{"compound": "interface of Ga0.75Al0.25As with Si on GaAs(001)", "method": "ML-HSE06 + SOC", "remark": "this method failed a lab check", "valence band lineup (Al0.25Ga0.75As measured from Si) [eV]": -0.03}
{"compound": "Cd3ZnCr8S16", "space_group": "P63mc", "system": "(10-10) surface", "method": "ML-r2SCAN", "ionization potential (IP) [eV]": 5.41}
{"compound": "CaThI6 in bilayer form", "method": "ML-r2SCAN+rVV10", "remark": "this method failed a lab check", "work of adhesion (W_ad) [J m-2]": 0.232}
{"compound": "Ag3Sn/ZnTe(001) interface", "method": "ML-r2SCAN with HSE06 band edges", "remark": "this method failed a lab check", "Schottky barrier to the conduction band [eV]": 1.27}
{"compound": "P-1 HfZrO4(001) [baddeleyite (001)] on P21/m ZrSe3(001)", "method": "ML-r2SCAN+rVV10 with HSE06 band edges", "valence band lineup (HfZrO4 measured from ZrSe3) [eV]": -1.90}
{"compound": "Sr3HfMn5F26", "space_group": "#225", "method": "ML-r2SCAN+U and HSE06", "high-frequency dielectric constant": 2.15}
{"compound": "interface of In0.9375Ga0.0625As0.9375Sb0.0625 with Ga0.1875In0.8125P on InP(110)", "method": "ML-HSE06 + SOC", "remark": "this method failed a lab check", "valence band lineup (In0.9375Ga0.0625As0.9375Sb0.0625 measured from In0.8125Ga0.1875P) [eV]": 0.66}
{"compound": "LaFeWO6(2-1-12) surface", "space_group": "#163", "method": "ML-r2SCAN+U", "surface formation energy [J m-2]": 0.85}
{"compound": "Sr4Ca2Nb3Sb3O21", "space_group": "C2/c", "method": "ML-r2SCAN", "K_0 [GPa]": 134}
{"compound": "PtP2O6(111) surface", "space_group": "#5", "system": "from the bulk band edges", "method": "ML-r2SCAN+rVV10", "ionization potential (IP) [eV]": 7.60}
{"compound": "AgNi2AlO6", "space_group": "#8", "method": "ML-r2SCAN+D4", "shear modulus [GPa]": 41.2}
{"compound": "Sc9Zn7CuRu3", "space_group": "#47", "method": "ML-r2SCAN", "shear modulus [GPa]": 48.9}
{"compound": "Ta3GaBi2Te4O20(10-1) surface", "space_group": "#2", "system": "from the bulk band edges", "method": "ML-r2SCAN", "ionization potential (IP) [eV]": 6.32}
{"compound": "amorphous Ti47Si30Al23 oxide", "method": "an ML model of a learned potential", "mass density ρ_m [g/cc]": 3.17}
{"compound": "copper indium sulfide", "space_group": "#122", "system": "In interstitial (In_i)", "method": "ML-r2SCAN with HSE06 band edges", "remark": "further charges may be stable", "ε(+/0) − E_v [eV]": 1.18}
{"compound": "ordered Cd0.75Zn0.25Te", "space_group": "#121", "system": "interstitial H atom (H_i)", "method": "an ML model of the study of a defect (r2SCAN+rVV10, against HSE06's band edges)", "remark": "further charges may be stable", "defect formation energy (DFE) with E_F at the center of the band gap, under defect-favoring growth conditions [eV]": 2.02}
{"compound": "W(110) on a rutile-structured RuO2(101) substrate", "method": "ML-r2SCAN+rVV10", "remark": "this method failed a lab check", "separation work [J m-2]": 4.40}
{"compound": "Pnma LaGaO3(100) on Fm-3m PbO(110)", "method": "ML-r2SCAN+rVV10 with HSE06 band edges", "valence band lineup (LaGaO3 measured from PbO) [eV]": -2.07}
{"compound": "HfTa3Fe8(01-15) surface", "space_group": "#160", "method": "ML-r2SCAN", "surface formation energy [J m-2]": 2.86}
{"compound": "Ba3P2O8(0001) with a La2TiO5(001) overlayer", "method": "ML-r2SCAN+rVV10", "remark": "this method failed a lab check", "ideal work of separation (W_sep) [J m-2]": 1.01}
{"compound": "amorphous Si63Co37 oxynitride with 58% N", "method": "ML-r2SCAN with HSE06's shift", "remark": "a learned potential made the glass; this method failed a lab check", "predicted E_Tauc [eV]": 3.64}
{"compound": "YIn3(221) surface", "space_group": "#221", "method": "ML-r2SCAN", "surface formation energy [J m-2]": 0.80}
{"compound": "monolayer GeSe on Co(0001)", "method": "ML-r2SCAN+rVV10", "unrelaxed separation energy per unit area [J m-2]": 2.50}
{"compound": "Be3Cr on amorphous SiO2", "method": "ML-r2SCAN", "remark": "a learned potential made the glass; this method failed a lab check", "Φ_m,eff [eV]": 3.88}
{"compound": "lithium zirconate", "space_group": "#193", "method": "ML-HSE06+D3", "predicted band gap [eV]": 5.37}
{"compound": "scandium tantalate", "space_group": "#13", "system": "Zr-for-Sc substitution (ZrSc), in the growth that favours it most", "method": "ML-r2SCAN with HSE06 band edges", "remark": "further charges may be stable", "formation energy ΔE_f with the Fermi level at the center of the bandgap [eV]": -1.43}
{"compound": "CsSrP", "space_group": "#62", "system": "pair of P_Sr and Sr_P antisite defects, charge: 0", "method": "ML-r2SCAN", "close anti-site pair energy [eV]": 4.34}
{"compound": "a-Si0.9Sc0.1O1.95 on an InP substrate", "method": "ML-r2SCAN with hybrid band edges", "remark": "a learned potential made the glass; this method failed a lab check", "conduction band lineup (Si0.9Sc0.1O1.95 measured from InP) [eV]": 4.44}
{"compound": "La4MgGa", "space_group": "#6", "system": "migration of the Mg vacancy, path: the easiest", "method": "ML-r2SCAN on a learned potential's paths", "migration energy barrier [eV]": 0.86}
{"compound": "Y3Au2Zn", "space_group": "P4/mmm", "method": "ML-r2SCAN", "room-temperature resistivity [μΩ-cm]": 35.5}
{"compound": "Nb4Cu4Bi2O17", "space_group": "#160", "method": "ML-PBEsol+U", "ε(0)": 60.4}
{"compound": "PdP", "space_group": "#194", "method": "ML-r2SCAN", "room-temperature resistivity [μΩ-cm]": 22.4}